crystal & space group & case & method & remark & result \\
\hline
non-crystalline 67.5TiO$_2$-13.2Al$_2$O$_3$-10.6Y$_2$O$_3$-8.6La$_2$O$_3$ (mol%) & - & - & ML-r2SCAN with HSE06's shift & a learned potential made the glass; this method failed a lab check & estimated Tauc gap 4.4 eV \\
rhombohedral S12 Te1 Y6 & R$\bar{3}$ & sulfur diffusing interstitially, path: the easiest & ML-HSE06 on a learned potential's paths & - & migration barrier 0.8 eV \\
tetragonal Rb$_3$TaS$_4$ (rubidium tantalum sulfide) & P$\bar{4}$2$_1$c & (110) slab & ML-r2SCAN+rVV10 & - & ionization energy 4.6 eV \\
monoclinic Na$_3$AlS$_3$ (sodium aluminum sulfide) & P2$_1$/c & - & ML-r2SCAN+rVV10 & - & estimated band gap 3.8 eV \\